ML-GGA-PBEsol predicts that B8BiMg5Tl [P3m1] has a formation energy from the elements of -0.18 eV per atom. ML-r²SCAN+rVV10 gives amorphous Sb0.44Ge0.2Ag0.18Te0.18 (remark: a learned potential made the glass) a material density of 6.49 g/cc.